Crystal, Theory, Wad (unrelaxed) [J/m^2]
In(001) contact to ML α-In2Se3 (octahedral In down), ML-r2SCAN+rVV10, 0.5
ZrSiSe contact to ML PtTe2, ML-r2SCAN+rVV10, 0.3
Y(0001) contact to ML SnS, ML-r2SCAN+rVV10, 4.3
Sc(0001) contact to ML GaTe, ML-r2SCAN+rVV10, 2.9
TaS2 contact to ML WSe2, ML-r2SCAN+rVV10, 0.4
Os(0001) contact to ML Bi2Te3, ML-r2SCAN+rVV10, 1.9
Pt(111) contact to ML PdSe2, ML-r2SCAN+rVV10, 1.8
Bi(01-12) contact to ML arsenene, ML-r2SCAN+rVV10, 0.3
Bi(0001) contact to ML MoSi2N4, ML-r2SCAN+rVV10, 0.2
Ru(10-10) contact to ML antimonene, ML-r2SCAN+rVV10, 3.6
VS2 contact to ML MoSe2, ML-r2SCAN+rVV10, 0.4
HfN(100) contact to ML HfS2, ML-r2SCAN+rVV10, 2.0
Pd(111) contact to ML Bi2Se3, ML-r2SCAN+rVV10, 1.6
monolayer PbI2 on HfTe2, ML-r2SCAN+rVV10, 0.2
Zn(10-10) contact to ML MoTe2, ML-r2SCAN+rVV10, 0.4
Ga(010) contact to ML SnSe2, ML-r2SCAN+rVV10, 4.6
TaS2 contact to ML Bi2Te3, ML-r2SCAN+rVV10, 0.3
Co(10-10) contact to ML GaTe, ML-r2SCAN+rVV10, 1.0
Sb(0001) contact to ML GaSe, ML-r2SCAN+rVV10, 0.2
RuAl(110) contact to ML MoSSe (S side down), ML-r2SCAN+rVV10, 1.6
monolayer WSi2N4 on Pb(110), ML-r2SCAN+rVV10, 0.3
Ru(10-10) contact to ML SnS, ML-r2SCAN+rVV10, 3.2
Pd(111) contact to ML MoSe2, ML-r2SCAN+rVV10, 1.3
Mo(111) contact to ML MoSi2N4, ML-r2SCAN+rVV10, 0.5
NiSi2(110) contact to ML BiOI, ML-r2SCAN+rVV10, 0.3
monolayer MoSe2 on TiS2, ML-r2SCAN+rVV10, 0.3
monolayer GeS on Pb(110), ML-r2SCAN+rVV10, 0.5
As(01-12) contact to ML WS2, ML-r2SCAN+rVV10, 0.4
monolayer SnSe on PtTe, ML-r2SCAN+rVV10, 0.4
VTe2 contact to ML PtSe2, ML-r2SCAN+rVV10, 0.3
TiS2 contact to ML h-BN, ML-r2SCAN+rVV10, 0.3
Pb(111) contact to ML MoSe2, ML-r2SCAN+rVV10, 0.4